Q: What does ML-r2SCAN meta-GGA give for Cu3MoO3F3 [R3]?
A: The low-frequency dielectric constant is 18.

Task: estimate the ML-r2SCAN meta-GGA result for a (010)-oriented surface of V2TaRbO8 [Pnma] (from the bulk band edges).
Answer: VBM depth below vacuum 7.7 eV